Estimates from a network trained on simulations (not first-principles results):

Within ML-r²SCAN with HSE06's shift, glassy Hf0.84Mg0.11Zr0.05O1.89 (remark: a learned potential made the glass; this method failed a lab check) is found to have an estimated Tauc gap of 5.47 eV.